Machine-learning estimates, not calculations

the cubic iron (110)/orthorhombic BaAg₂ (112) interface was studied in ML-estimated r2SCAN+rVV10, where its W_sep equals 2.1 J/m^2.